Rough figures, taken from calculations and perturbed at random.

Result for Hf on Al's site next to interstitial O in alpha-Al2O3 (R-3c), approximate HSE06 level, binding energy (positive if they attract) (between neutral defects): about 3.87 eV.
Approximate HSE06 predicts the binding energy (positive if they attract) (between neutral defects) for Al on Sn's site next to Zn on Sn's site in rutile SnO2 (P42/mnm) (remark: the host may rearrange around Al_Sn–Zn_Sn(0)) to be about 0.88 eV.
According to approximate HSE06, the binding energy (positive if they attract) (between neutral defects) for a substitutional aluminum impurity at the silicon site paired with a silicon vacancy (AlSi–VSi) in 3C-silicon carbide (No. 216) (remark: Al_Si–v_Si(0) can rearrange into a lower defect; Al_Si–v_Si can rearrange into a lower defect; Al_Si(0) may not be converged; v_Si can rearrange into a lower defect) equals about 0.38 eV.
The approximate HSE06 prediction for the binding energy (positive if they attract) (between neutral defects) of a substitutional tin impurity at the hafnium site paired with a substitutional tantalum impurity at the hafnium site (SnHf–TaHf) in monoclinic hafnium oxide (No. 14) is 0.01 eV.
Based on approximate HSE06, the binding energy (positive if they attract) (between neutral defects) for a substitutional fluorine impurity at the oxygen site paired with a substitutional nitrogen impurity at the oxygen site (FO–NO) in theta-alumina is estimated at 4.9 eV.
Approximate HSE06 | Al on Si's site next to P on C's site in 4H-SiC (P63mc) | binding energy (positive if they attract) (between neutral defects) | 3.78 eV
For reference, the approximate HSE06 binding energy (positive if they attract) (between neutral defects) for a substitutional lanthanum impurity at the hafnium site paired with a substitutional tantalum impurity at the hafnium site (LaHf–TaHf) in monoclinic hafnium oxide (No. 14) is 3.80 eV.
At the approximate HSE06 level, the binding energy (positive if they attract) (between neutral defects) for a substitutional beryllium impurity at the gallium site paired with a substitutional magnesium impurity at the gallium site (BeGa–MgGa) in monoclinic gallium oxide is about 1.15 eV.
Applied to a substitutional germanium impurity at the gallium site paired with an interstitial hydrogen atom (Ge_Ga–Hᵢ) in GaN (gallium nitride), approximate HSE06 gives the binding energy (positive if they attract) (between neutral defects) as 1.3 eV.
Checked the approximate HSE06 binding energy (positive if they attract) (between neutral defects) for an interstitial hydrogen atom paired with an interstitial oxygen atom (Hᵢ–Oᵢ) in beta-silicon nitride and got about 3.1 eV.
The binding energy (positive if they attract) (between neutral defects) that approximate HSE06 assigns to boron at a substitutional site paired with sulfur at a substitutional site (BSi–SSi) in Si (silicon) is about 1.4 eV.
Evaluating the binding energy (positive if they attract) (between neutral defects) for S on O's site next to Si on Hf's site in monoclinic HfO2 (P21/c) (remark: a level of S_O–Si_Hf may be missing) with approximate HSE06 gives 1.92 eV.
For a system consisting of an interstitial hydrogen atom paired with an interstitial hydrogen atom (Hᵢ–Hᵢ) in hexagonal boron nitride, the approximate HSE06 binding energy (positive if they attract) (between neutral defects) is about 4.7 eV.
With exchange and correlation described by approximate HSE06, the binding energy (positive if they attract) (between neutral defects) for a substitutional boron impurity at the gallium site paired with a substitutional tin impurity at the gallium site (BGa–SnGa) in GaN (gallium nitride) is about 0.1 eV.
Approximate HSE06 | a substitutional carbon impurity at the silicon site paired with a substitutional magnesium impurity at the silicon site (CSi–MgSi) in beta-silicon nitride | binding energy (positive if they attract) (between neutral defects) | 2.9 eV
In this work, the binding energy (positive if they attract) (between neutral defects) for a substitutional calcium impurity at the zirconium site paired with a substitutional nitrogen impurity at the oxygen site (CaZr–NO) in baddeleyite (zirconia) (remark: the host may rearrange around Ca_Zr–N_O(0); the host may rearrange around Ca_Zr(0)) at the approximate HSE06 level is about 2.56 eV.
